These calculated values have been blurred a little, so none is exact.

The pairing energy (energy cost of separating the pair) for Fermi energy at the valence band edge that approximate HSE06 assigns to the In_{Si}-P_{Si} complex in c-Si is 0.9 eV.
For iron hopping between interstitial positions in zinc-blende AlAs (F-43m, charge state 0, unpaired electrons: 2), approximate HSE06 gives the migration barrier for 3D percolation as 0.8 eV.
In approximate r2SCAN, the E(Si site, 1st atomic layer of Si) − E(main interface site) associated with the Si0.5Ge0.5/Si(111) heterojunction with In on an interfacial Ge or Si site (1.95 × 10¹⁴ atoms per square centimeter) (remark: the alloy is an ordered stand-in) is 0.11 eV.
The entry for Al on Sn's site next to Al on Sn's site in rutile SnO2 (P42/mnm) records the approximate PBE0 E(+1/0) - E_VBM as -0.18 eV.
Turning to ZnTe(110)/CsCl(110), the approximate r2SCAN+rVV10 with HSE06 band edges band offset CBM(ZnTe) − CBM(CsCl) amounts to -2.7 eV.
The approximate HSE06 solute segregation energy ΔE_seg referenced to a bulk-like site in Si for Cu_i at the Ge/Si(110) heterointerface (1.59 × 10¹⁴ atoms per square centimeter) (remark: another sort of site lies lower) is 0.0 eV.
In this work, the band offset CBM(SnSe2) − CBM(GaTe) for SnSe2 on GaTe at the approximate r2SCAN+rVV10 with HSE06 band edges level is about -1.28 eV.
